Surrogate-model predictions

cuprite (cuprous oxide), nitrogen–carbon complex (N(i)–C(O))
functional: ML-predicted DFT-HSE06
pair binding energy (positive = bound) for (C(O)–N(i))⁺ from C(O)⁰ + N(i)⁺: 2.52 eV